ML-r²SCAN gives Ga₃Mg₆Y₂ (space group P6̄2m) an interband ε2 (5 eV) of 4.5.
ML-r²SCAN gives a neutral vacancy on the Zr sublattice (V_Zr) in CdGa₂Zr (space group Fm3̄m) a change of the net moment by a vacancy of 0.00 μB.